# ML estimates (not first-principles results)

When As vacancy migration in CdSiAsP [Ima2] (ion charge: 2, path: the easiest) is calculated with ML-r2SCAN+rVV10 on a learned potential's paths, the migration barrier is 0.95 eV.
When amorphous 84Ta$_2$O$_5$-16Sc$_2$O$_3$ (mol%) is calculated with ML-r2SCAN+rVV10 (remark: a learned potential made the glass), the formation energy is -3.14 eV/atom.